{"compound": "NH4BeCl3", "space_group": "R3", "method": "ML-r2SCAN + SOC", "valence spin splitting [meV]": 0.91}
{"compound": "Y8MoSi7O28", "space_group": "Cm", "method": "ML-r2SCAN + SOC", "valence spin splitting [meV]": 0.17}
{"compound": "BaCo2O4", "space_group": "P21/m", "method": "ML-r2SCAN + SOC", "valence spin splitting [meV]": 0.00}
{"compound": "triclinic Ca₄GeN₄", "space_group": "#2", "method": "ML-r2SCAN + SOC", "valence spin splitting [meV]": 0.00}
{"compound": "(AsH4)2TeO4", "space_group": "C2/m", "method": "ML-r2SCAN + SOC", "valence spin splitting [meV]": 0.00}
{"compound": "rhombohedral Ca₂NF", "space_group": "#166", "method": "ML-r2SCAN + SOC", "valence spin splitting [meV]": 0.00}
{"compound": "Ba3GeTe4", "space_group": "Pmn21", "method": "ML-r2SCAN + SOC", "valence spin splitting [meV]": 18.25}
{"compound": "tetragonal Sn₂LaF₁₁", "space_group": "#140", "method": "ML-r2SCAN + SOC", "valence spin splitting [meV]": 0.00}
{"compound": "tetragonal H₂MgSiS₄", "space_group": "#121", "method": "ML-r2SCAN + SOC", "valence spin splitting [meV]": 0.02}
{"compound": "trigonal Ga₃InCd₃BeTe₁₀", "space_group": "#164", "method": "ML-r2SCAN + SOC", "valence spin splitting [meV]": 0.00}
{"compound": "orthorhombic Y₂KF₇", "space_group": "#65", "method": "ML-r2SCAN + SOC", "valence spin splitting [meV]": 0.00}
{"compound": "AgMg2F5", "space_group": "Cmcm", "method": "ML-r2SCAN + SOC", "valence spin splitting [meV]": 0.00}
{"compound": "orthorhombic LaO₄N", "space_group": "#39", "method": "ML-r2SCAN + SOC", "valence spin splitting [meV]": 0.06}
{"compound": "Na4TiO4", "space_group": "P-1", "method": "ML-r2SCAN + SOC", "valence spin splitting [meV]": 0.00}
{"compound": "monoclinic Ta₂O₉S₂", "space_group": "#14", "method": "ML-r2SCAN + SOC", "valence spin splitting [meV]": 0.00}
{"compound": "K2MgAg2Te3O3", "space_group": "P-1", "method": "ML-r2SCAN + SOC", "valence spin splitting [meV]": 0.00}
{"compound": "orthorhombic SnP₂Te₇", "space_group": "#70", "method": "ML-r2SCAN + SOC", "valence spin splitting [meV]": 0.00}
{"compound": "monoclinic NaCsRb₂Br₄", "space_group": "#10", "method": "ML-r2SCAN + SOC", "valence spin splitting [meV]": 0.00}
{"compound": "trigonal InBaIO₆", "space_group": "#149", "method": "ML-r2SCAN + SOC", "valence spin splitting [meV]": 21.19}
{"compound": "W3O6(BO3)2", "space_group": "P-3", "method": "ML-r2SCAN + SOC", "valence spin splitting [meV]": 0.00}
{"compound": "Sr2SiO4", "space_group": "Pnma", "method": "ML-r2SCAN + SOC", "valence spin splitting [meV]": 0.00}
{"compound": "monoclinic V₄Mg₂K₂O₁₃", "space_group": "#12", "method": "ML-r2SCAN + SOC", "valence spin splitting [meV]": 0.00}
{"compound": "tetragonal Na₂N₃I", "space_group": "#127", "method": "ML-r2SCAN + SOC", "valence spin splitting [meV]": 0.00}
{"compound": "trigonal ThInCsCl₆", "space_group": "#163", "method": "ML-r2SCAN + SOC", "valence spin splitting [meV]": 0.00}
{"compound": "HgS2O6F2", "space_group": "P-3", "method": "ML-r2SCAN + SOC", "valence spin splitting [meV]": 0.00}
{"compound": "cubic FeGa₃O₆", "space_group": "#201", "method": "ML-r2SCAN + SOC", "valence spin splitting [meV]": 0.00}
{"compound": "triclinic C₁₁H₁₀ClF₃N₂O₃S", "space_group": "#2", "method": "ML-r2SCAN + SOC", "valence spin splitting [meV]": 0.00}
{"compound": "tetragonal ZnRa₄O₅", "space_group": "#79", "method": "ML-r2SCAN + SOC", "valence spin splitting [meV]": 9.05}
{"compound": "Sr2CaAs2", "space_group": "Ibam", "method": "ML-r2SCAN + SOC", "valence spin splitting [meV]": 0.00}
{"compound": "Ag2CuSbF6", "space_group": "P21/c", "method": "ML-r2SCAN + SOC", "valence spin splitting [meV]": 0.00}
{"compound": "triclinic SrPdI₄O₁₂", "space_group": "#1", "method": "ML-r2SCAN + SOC", "valence spin splitting [meV]": 17.15}
{"compound": "RbLaTeSe", "space_group": "R3m", "method": "ML-r2SCAN + SOC", "valence spin splitting [meV]": 0.03}